ML-r²SCAN+U shifted to the HSE06 gap gives YMoO3 [Pnma, #62] a refractive index at 589 nm (along c) of 2.41. ML-r²SCAN+rVV10 shifted to the HSE06 gap predicts that CsBaNbSe4 [P21/m, #11] has a refractive index at 589 nm (along c) of 2.58. ML-r²SCAN+rVV10 shifted to the HSE06 gap predicts that O5H4N4S [Ibam, #72] has a refractive index at 589 nm (along c) of 1.69. ML-r²SCAN+rVV10 shifted to the HSE06 gap gives Rb2TlBr3 [Immm, #71] a refractive index at 589 nm (along c) of 1.82. ML-r²SCAN shifted to the HSE06 gap predicts that NaIrS2 [R-3m, #166] has a refractive index at 589 nm (along c) of 2.69. ML-r²SCAN+rVV10 shifted to the HSE06 gap gives Na2S [P-3m1] a refractive index at 589 nm (along c) of 1.93. ML-r²SCAN+rVV10 shifted to the HSE06 gap gives C6H12Cl4Hg2Li4 [Fddd, #70] a refractive index at 589 nm (along c) of 1.78. ML-r²SCAN+rVV10 shifted to the HSE06 gap predicts that Rb2ReHCl5 [I4mm, #107] has a refractive index at 589 nm (along c) of 1.86. ML-r²SCAN shifted to the HSE06 gap predicts that Ca2HgP2 [Cmc21, #36] has a refractive index at 589 nm (along c) of 3.65. ML-r²SCAN shifted to the HSE06 gap gives Na4Sr4TlBi3F24 [P42nm, #102] a refractive index at 589 nm (along c) of 1.59. ML-r²SCAN shifted to the HSE06 gap gives sodium dimolybdate [Cmce, #64] a refractive index at 589 nm (along c) of 1.98. ML-r²SCAN shifted to the HSE06 gap predicts that TlPt2F5 [Imma, #74] has a refractive index at 589 nm (along c) of 2.13. ML-r²SCAN+rVV10 shifted to the HSE06 gap gives Al3Cu3Te4S2 [P21/c, #14] a refractive index at 589 nm (along c) of 3.03. ML-r²SCAN shifted to the HSE06 gap predicts that BiPt3(SO4)6 [R3] has a refractive index at 589 nm (along c) of 1.95. ML-r²SCAN+rVV10 shifted to the HSE06 gap gives K3ScV2O8 [I-42m] a refractive index at 589 nm (along c) of 1.89. ML-r²SCAN+U shifted to the HSE06 gap predicts that AgMoF6 [P42/mcm] has a refractive index at 589 nm (along c) of 1.77. ML-r²SCAN shifted to the HSE06 gap gives Sr3CrSi3Ru2O18 [P-31c, #163] a refractive index at 589 nm (along c) of 2.45. ML-r²SCAN+rVV10 shifted to the HSE06 gap gives Cs3NaI4 [I4/mmm, #139] a refractive index at 589 nm (along c) of 1.78. ML-r²SCAN+rVV10 shifted to the HSE06 gap predicts that Cs2Hf2NpH4S6 [C2/c, #15] has a refractive index at 589 nm (along c) of 2.33. ML-r²SCAN shifted to the HSE06 gap with spin–orbit coupling predicts that CaBiS2I [Cmcm, #63] has a refractive index at 589 nm (along c) of 3.21. ML-r²SCAN+rVV10 shifted to the HSE06 gap gives KAg2I2Cl [Cmc21, #36] a refractive index at 589 nm (along c) of 2.01. ML-r²SCAN+rVV10 shifted to the HSE06 gap gives Tl2CdSiS4 [I-42m, #121] a refractive index at 589 nm (along c) of 2.95. ML-r²SCAN+rVV10 shifted to the HSE06 gap predicts that CsSmGeSe4 [P212121, #19] has a refractive index at 589 nm (along c) of 2.49. ML-r²SCAN shifted to the HSE06 gap predicts that K2ZnAs2O7 [P42/mnm, #136] has a refractive index at 589 nm (along c) of 1.66. ML-r²SCAN shifted to the HSE06 gap gives Y2H4S [R-3m, #166] a refractive index at 589 nm (along c) of 2.78. ML-r²SCAN shifted to the HSE06 gap with spin–orbit coupling predicts that niobium dioxyfluoride [C2/c, #15] has a refractive index at 589 nm (along c) of 2.21. ML-r²SCAN+rVV10 shifted to the HSE06 gap gives I6H16Cl4N2Pb [P21/c, #14] a refractive index at 589 nm (along c) of 2.08. ML-r²SCAN shifted to the HSE06 gap gives K3AgAs2O7 [C2221] a refractive index at 589 nm (along c) of 1.70. ML-r²SCAN shifted to the HSE06 gap predicts that CsK3Rb4Ga8H32 [C2] has a refractive index at 589 nm (along c) of 1.67. ML-r²SCAN+rVV10 shifted to the HSE06 gap predicts that YScSe3 [R3c, #161] has a refractive index at 589 nm (along c) of 2.97. ML-r²SCAN+rVV10 shifted to the HSE06 gap predicts that La5Nb3O15 [P-3m1, #164] has a refractive index at 589 nm (along c) of 2.16. ML-r²SCAN shifted to the HSE06 gap predicts that Rb2Na2AgF7 [P-3m1, #164] has a refractive index at 589 nm (along c) of 1.62.